Estimates, from a fitted model

# ML-estimated highest phonon frequency [THz]; ML-estimated thermal conductivity k [W/(m K)]; ML-estimated bulk modulus K [GPa]
Lu0.97Pr0.03CoO3, 20.8, 3.95, 214
NaSe₀.₉₈S₀.₀₂CN, 64.1, 1.79, 14.4
Ba₆PtO₈, 14.6, 1.52, 86
AlH6C9IO2, 105, 2.71, 10.7
Si0.1N0.9, 70.9, 4.96, 13.3
Ba2Zn0.06Cd0.94Te3, 4.69, 0.74, 32.2
Co2B2BaO6, 39.7, 2.97, 81
NaAuN₂, 39.9, 5.3, 36.7
As₀.₂₆GaP₀.₇₄ (F4̄3m), 11.2, 27.3, 82
ScCuO₃, 20.3, 7.2, 160
CoCrO₂, 19.4, 10.1, 175
Ba₂Si₃Pd, 13.5, 3.39, 52
RuC₂, 29.7, 67, 318
NaHoNiWS₆, 13.4, 1.33, 53
Nd₄O₃N₂, 16.2, 2.27, 121
LiMgBH₆, 72.4, 4.18, 27.0
SrB₂H₂O₅, 85.0, 2.03, 63
Ba₂NaClO₆, 25.3, 1.88, 72
NiV₂S₄, 11.9, 3.12, 93
Ag₇S₄, 7.68, 0.433, 67
ZnC12Br2N4, 74.4, 3.94, 14.0
Cs₃RbCdBr₆, 4.95, 0.368, 12.5
Hf₀.₃₉Zr₀.₆₁GeO₄ (I4₁/amd), 26.7, 8.1, 220
VAg(AsSe₃)₂, 10.1, 0.75, 30.1
CuC2S2, 47.1, 2.78, 36.8
SrCuSn, 5.37, 20.5, 47.6
Nb₃SBr₆.₉Cl₀.₁, 12.4, 1.40, 27.9
YSbO₄, 22.8, 5.6, 158
WNiSe4, 9.35, 3.18, 54
CrTeSe, 8.01, 3.15, 45.8
Sr₂Ca₇ZrGe₂O₁₅, 23.6, 1.61, 96
SrBiO2F, 18.2, 1.55, 57